{"compound": "Fe55Co15Ta9B21 metallic glass", "method": "ML-r2SCAN", "remark": "a learned potential made the glass", "density [g/cm³]": 8.91}
{"compound": "K2MgHf2Se6", "space_group": "C2/m", "system": "(001) surface", "method": "ML-r2SCAN", "surface energy [J/m2]": 0.34}